Properties predicted by machine learning for possibly hypothetical materials:

[ML-r2SCAN with HSE06 band edges] LuB2 on SiGe(001) (remark: this method failed a lab check): electron barrier = 0.48 eV
[ML-r2SCAN] monoclinic Ge1 Mn2 O3 (Cm): mean lattice thermal conductivity with one isotope of each element at 300 K by the Boltzmann equation in r2SCAN = 3.3 W/(m K)
[ML-r2SCAN+rVV10] Mn8Po8Sb3Te16Pt4 (Cm): estimated band gap = 0.00 eV
[ML-r2SCAN+rVV10 with HSE06 band edges] Pt(001) on CaTiO3(001) (orthorhombic perovskite structure): electron barrier = 0.82 eV
[ML-r2SCAN+U] orthorhombic Co1 Gd1 Li1 O3 (Cmcm): hole mass = 3.3 m_e
[ML-r2SCAN+U] triclinic Fe1 Ni31 O32 (P1) (remark: without LO-TO splitting): top optical phonon = 569 cm-1
[ML-r2SCAN] AuGa2 on CdZnTe2(110): interface energy = 0.57 J/m²
[ML-r2SCAN+rVV10] P4/mmm MnIr(112) on P21/c La2Si2O7(011) (remark: this method failed a lab check): work of separation = 1.45 J/m²
[ML-r2SCAN+rVV10] trigonal Al1 As1 In1 Sb1 (01-11) surface (P3m1), from the bulk band edges: ionization energy = 4.76 eV
[ML-r2SCAN] Mg6RhAu5 (Immm): shear modulus = 34.4 GPa
[ML-r2SCAN] Mg2GeO4 (Pnma): static permittivity = 7.5
[ML-r2SCAN+rVV10] orthorhombic Cs2 Hg3 Li3 Na1 S6 (Pmmn): mean electron mass = 0.41 m_e
[ML-r2SCAN] glassy silicon scandium titanium oxynitride (Si0.71Sc0.22Ti0.07O0.945N0.63) (remark: a learned potential made the glass): formation energy = -2.27 eV/atom
[ML-r2SCAN] tetragonal Br1 Na1 Po1 Sr1 (P4/nmm): bulk modulus = 23.2 GPa
[ML-r2SCAN+rVV10 with HSE06 band edges] Mo (110) coating on calcite-structured MgCO3 (10−14): electron barrier = 2.32 eV
[ML-r2SCAN] glassy silicon-boron-carbon-nitrogen (45 at.% Si, 8 at.% B, 16 at.% C and 31 at.% N, density 2.865 g/cm³) (remark: a learned potential made the glass): static dielectric constant = 11.5
[ML-r2SCAN] WGe2 (I4/mmm), (110) surface: adsorption energy of H by r2SCAN = -0.41 eV
[ML-r2SCAN+rVV10 with HSE06 band edges] P63/mmc Zr(0001) on Ia-3 Dy2O3(110) (remark: this method failed a lab check; 4f levels left out): electron barrier = 1.04 eV
[ML-HSE06] orthorhombic As1 Co3 Ga1 Si1 Ta3 (C222): estimated band gap = 1.48 eV
[an ML model of a dielectric-dependent hybrid + spin-orbit coupling] Sr0.5Ca0.5SnO3/LaSc0.25Y0.75O3 interface on a (001) Ba0.5Pb0.5SnO3 substrate (remark: this method failed a lab check): electron barrier from the first layer into the second = 3.08 eV
[ML-r2SCAN+D4] monoclinic Pa3 S12 Sc7 Te5 (001) surface (C2): surface energy = 0.40 J/m2
[ML-PBEsol] tetragonal Al14 Au1 Li4 Pt7 (001) surface (P4mm): work function = 3.51 eV
[ML-r2SCAN] triclinic Cu1 Pd2 Si9 (P-1): plasma frequency = 3.39 eV
[ML-HSE06] orthorhombic Au3 Ca2 Mg5 (Cmc21): estimated band gap = 0.00 eV